Estimates for ideal, clean interfaces

{"formula": "P63/mmc PdTe(10-10) on P-3m1 PtSe2(0001)", "xc": "surrogate r2SCAN+rVV10", "work of separation [J/m^2]": 0.36}
{"formula": "Zr-ended aluminium diboride-structured ZrB2(0001)–V(110) interface", "xc": "surrogate r2SCAN+rVV10", "remark": "this method has passed no lab check, and failed one on pairs that react", "work of separation [J/m^2]": 4.44}
{"formula": "chalcopyrite CuBS2(103)/orthorhombic FeP2(001)", "xc": "surrogate r2SCAN+rVV10", "work of separation [J/m^2]": 1.32}
{"formula": "fcc Pt(110)/cubic YSb(100)", "xc": "surrogate r2SCAN+rVV10", "work of separation [J/m^2]": 3.04}
{"formula": "Li(110) on MgF2(110) (rutile structure)", "xc": "surrogate r2SCAN+rVV10", "remark": "this method failed a lab check: a work of adhesion's change between two substrates", "work of separation [J/m^2]": 0.81}
{"formula": "hexagonal Hf5Ge3(0001)/rock-salt InTe(111)", "xc": "surrogate r2SCAN+rVV10", "work of separation [J/m^2]": 2.92}
{"formula": "TaN(10-11) [P-62m]/tetragonal NbAs(103)", "xc": "surrogate r2SCAN+rVV10", "work of separation [J/m^2]": 2.09}
{"formula": "tetragonal SnO2(100)/cubic KBr(100)", "xc": "surrogate r2SCAN+rVV10", "work of separation [J/m^2]": 0.44}